Pd4Cu3Zn (I4/mmm) | ML-r²SCAN | wavelength of the reflectance dip: 505 nm
Sb3Ir2Zn (P4/mmm) | ML-r²SCAN | wavelength of the reflectance dip: 488 nm
HfRu3B (Pm-3m) | ML-r²SCAN | wavelength of the reflectance dip: 688 nm
Li12RhZn6 (R-3) | ML-r2SCAN+rVV10 | wavelength of the reflectance dip: 451 nm